Surrogate-model predictions

* tantalum disilicide (0001)/aluminum arsenide (111)A interface: ML-estimated r2SCAN+rVV10 (remark: this method failed a lab check: work of separation) work of interfacial separation 1.64 J m-2